an ML model of a dielectric-dependent hybrid + spin-orbit coupling gives the Ba₀.₅Sr₀.₅HfO₃/KTaO₃ interface (substrate: LaScO₃(001)) (remark: this method failed a lab check) a ΔE_v (Ba₀.₅Sr₀.₅HfO₃ relative to KTaO₃) of -0.33 eV.
an ML model of a dielectric-dependent hybrid + spin-orbit coupling gives the PbTiO₃/SrZrO₃ interface (substrate: AgTaO₃(001)) (remark: this method failed a lab check) a ΔE_v (PbTiO₃ relative to SrZrO₃) of 1.51 eV.
ML-HSE06 + spin-orbit coupling gives the Zn₀.₀₆₂₅Cd₀.₉₃₇₅S₀.₇₅Se₀.₂₅/AlPSb (Sb content 56.25%) interface (substrate: In₀.₅Al₀.₅As(001)) (remark: this method failed a lab check) a ΔE_v (Zn₀.₀₆₂₅Cd₀.₉₃₇₅S₀.₇₅Se₀.₂₅ relative to AlP₀.₄₃₇₅Sb₀.₅₆₂₅) of -1.29 eV.
ML-r2SCAN predicts that orthorhombic tantalum oxynitride in No. 29 has a bulk modulus of 279 GPa.
ML-r2SCAN predicts that CdS(101̄0) with a Ti₄P₃ overlayer has an interfacial energy of 0.13 J/m².
ML-r2SCAN+U, with HSE06's ε∞ predicts that orthorhombic Rb₃OsO₅ in No. 63 has an ε_s of 8.8.
ML-PBEsol gives the rhombohedral NaSc₃S₄ (011̄8) surface in No. 166 a WF of 3.10 eV.
an ML model of the study of adsorption in HSE06+D4 (starting from r2SCAN's structures) predicts that the hexagonal HfBi (213̄0) surface in No. 194 has a CO adsorption energy (HSE06+D4) of -2.57 eV.